Properties predicted by machine learning for possibly hypothetical materials (not calculations):

We ran ML-r²SCAN on amorphous Au49Si35Ti16 oxide (remark: a learned potential made the glass) and found that its per-atom formation energy is -2.18 eV/atom.
When a-Si–La–O (28.5 at.% Si, 5.8 at.% La and 65.7 at.% O) is calculated with ML-r²SCAN (remark: a learned potential made the glass), the per-atom formation energy is -3.05 eV/atom.
We ran ML-r²SCAN on a-Si$_{0.71}$Y$_{0.25}$Hf$_{0.04}$O$_{x}$N$_{y}$ (N/(N+O) = 0.28) (remark: a learned potential made the glass) and found that its per-atom formation energy is -2.56 eV/atom.
We ran ML-r2SCAN+D3 on a-As$_{22}$Se$_{78}$ (remark: a learned potential made the glass) and found that its per-atom formation energy is 0.04 eV/atom.